Estimated by a model fitted to DFT

I4/mmm Bi2O2Se(101) on R-3c FeBO3(10-14) by surrogate r²SCAN+rVV10 → work of separation 0.61 J/m²
I4/mmm ZrAl3(001) on Fm-3m Pt(111) by surrogate r²SCAN+rVV10 → work of separation 5.1 J/m²